Neural-network predictions

Sc2Po5O13 (I-4m2, #119) / ML-HSE06 hybrid DFT / electronic permittivity: 5.6
SrCaCdPdF10 (P-1, #2) / ML-r2SCAN and HSE06 / electronic permittivity: 2.5
Ta2FeSnO8 (R-3m, #166) / ML-HSE06 hybrid DFT / electronic permittivity: 4.5
LaInS3 (Pnma, #62) / ML-r2SCAN meta-GGA / electronic permittivity by r2SCAN: 7.9
Pb3(SeO3)2Nb2 (C2/c) / ML-HSE06 hybrid DFT / electronic permittivity: 7.0
ordered K0.6Na0.4VO3 (R-3c, #167) / ML-HSE06, on the structure from r2SCAN+U / electronic permittivity: 2.9
Cs2UTl5P3Se6 (P-1, #2) / ML-r2SCAN meta-GGA / electronic permittivity by r2SCAN: 6.9
GaUBr6 (C2/m, #12) / ML-r2SCAN and r2SCAN+rVV10 / electronic permittivity: 4.8
K3Gd(AsO4)2 (P21/m) / ML-r2SCAN and HSE06 / electronic permittivity: 2.7
Y3ScPaInS10 (Pnnm, #58) / ML-r2SCAN meta-GGA / electronic permittivity by r2SCAN: 7.8
Ni3Sc2O6 (C2/m, #12) / ML-r2SCAN+U and HSE06 / electronic permittivity: 4.4
Li6CdF8 (R-3, #148) / ML-HSE06 hybrid DFT / electronic permittivity: 2.0
Dy5Mo(BO3)6 (P-3, #147) / ML-HSE06 hybrid DFT / electronic permittivity: 3.4
Cu3SnO4 (Pnnm, #58) / ML-r2SCAN meta-GGA / electronic permittivity: 6.8
S6CuCl10 (P-1) / ML-HSE06 hybrid DFT / electronic permittivity: 3.7
Ba3MgS3O (P-1, #2) / ML-r2SCAN and r2SCAN+rVV10 / electronic permittivity: 4.3
CsGaGeSe4 (I-4, #82) / ML-r2SCAN meta-GGA / electronic permittivity: 4.9
K4Mg3Fe2Ag6O20 (I41/a) / ML-HSE06 hybrid DFT / electronic permittivity: 5.8
KLa2TaVO9 (P21, #4) / ML-HSE06 hybrid DFT / electronic permittivity: 3.7
Y2NiTiO6 (P21/c, #14) / ML-HSE06 hybrid DFT / electronic permittivity: 4.6
Mn2TiO6 (Pnnm, #58) / ML-PBEsol+U, on the structure from r2SCAN+U / electronic permittivity: 11
C35H27N3O2 (C2, #5) / ML-HSE06 hybrid DFT / electronic permittivity: 2.9
Rb4TiSbF11 (Cmc21, #36) / ML-r2SCAN meta-GGA / electronic permittivity: 2.2
LaCdPO (R-3m, #166) / ML-r2SCAN meta-GGA / electronic permittivity: 7.8